Estimates, from a fitted model

For each compound: ML-estimated ΔH_f [eV/atom]; ML-estimated bulk modulus K [GPa]; ML-estimated Debye temperature [K]; ML-estimated modulus of rigidity [GPa]; ML-estimated thermal conductivity κ [W/(cm K)]
Co2H9Si3N3, -0.32 28.7 424 21 0.0411
HfTl3, -0.05 67 146 24 0.261
Fe2NiSn3S10, -0.53 52 298 29 0.0189
K3B3Sb4, -0.10 22.8 197 13 0.0392
GdPd2, -0.86 122 233 43 0.168
CaSr2F6, -4.22 72 403 36 0.0372
TaAlB, -0.52 214 509 140 0.358
ScSr, 0.01 23.7 209 12 0.203
AlAu, -0.41 124 252 42 0.51
Br2O5, 0.03 17.1 222 11 0.0219
N9O6Pr, -0.38 26.4 253 11 0.0235
Ba5Hf3AlF25, -4.14 55 282 26 0.0144
KFe(WS4)2, -0.68 22.4 193 14 0.0230
AlS, -1.22 31.9 323 21 0.116
ScBr2, -1.83 21.1 183 13 0.0212
Re2Sb4Se13, -0.24 33.4 167 17 0.0154
Tb4V, 0.01 45.3 171 22 0.0322
AlCo3O, -0.85 188 418 80 0.148
Cd3I7PbCl, -0.73 17.5 116 8 0.00334
SmSc2N3, -2.00 194 643 140 0.071
Cs4Ir2Cl10O [Pbca], -1.46 13.1 125 6.2 0.0056
Sm2Mn2O7, -2.89 198 528 100 0.0393
LaB0.9Ga0.1N2, -1.46 132 431 59 0.0403
NiCS3, -0.22 36.8 307 24 0.0472